Neural-network predictions for real and hypothetical materials:

At the ML-r²SCAN level, hexagonal Ca4Sb2O9 (P63/m, No. 176) shows a transverse sound velocity of 3.37 km/s.